Estimated by a model fitted to DFT

We ran ML-predicted r²SCAN+rVV10 on Ta$_{2}$B(001) [I4/mcm]/Sb$_{2}$Se$_{3}$(100) [Pnma] (remark: this method failed a lab check: work of separation) and found that its W$_{sep}$ is 2.58 J m⁻².